Estimates for ideal, clean interfaces

P42/mnm CoGa3(111) on R-3c Ti2O3(0001) | ML-predicted r2SCAN+rVV10 | work per unit area to separate the interface into two free surfaces: 2.19 J m-2
RuTe$_2$(110) on ZrCoBi(110) | ML-predicted r2SCAN+rVV10 | work per unit area to separate the interface into two free surfaces: 2.23 J m-2
film of CuZn(110) on Si$_3$N$_4$(0001) (β-silicon nitride type) | ML-predicted r2SCAN+rVV10 (remark: this method failed its lab check) | reversible work per unit area to separate the interface into two free surfaces: 1.37 J m-2
TiTe$_2$(0001) on TiAl$_3$(101) | ML-predicted r2SCAN+rVV10 | work per unit area to separate the interface into two free surfaces: 1.19 J m-2
P63/mmc Zr(0001) on C2221 Y3TaO7(110) | ML-predicted r2SCAN+rVV10 (remark: this method failed a lab check: work of separation) | work per unit area to separate the interface into two free surfaces: 2.32 J m-2
F-43m CdSe(110) on Cc Cu2SiS3(010) | ML-predicted r2SCAN+rVV10 | work per unit area to separate the interface into two free surfaces: 0.34 J m-2
Ag$_3$PS$_4$(100) on Ca$_4$Bi$_2$O(001) | ML-predicted r2SCAN+rVV10 | work per unit area to separate the interface into two free surfaces: 0.85 J m-2
FeNi$_3$(110) on Ca$_2$SiO$_4$(100) | ML-predicted r2SCAN+rVV10 (remark: this method failed a lab check: work of separation) | work per unit area to separate the interface into two free surfaces: 1.38 J m-2